Neural-network predictions for real and hypothetical materials (not calculations)

When Ca3CuI5 (0001) (#164) is calculated with ML-r2SCAN+rVV10, the ionization potential is 5.28 eV.

When Mg3Sn2P4Te (101) (#22) is calculated with ML-r2SCAN+rVV10, the ionization potential is 5.35 eV.

We ran ML-r2SCAN on AgCdInSe3 (310) (#20) and found that its ionization potential is 5.78 eV.

We ran ML-r2SCAN+rVV10 on the (221) surface of Mg2AlCdInSb4 (P-1) and found that its ionization potential is 4.89 eV.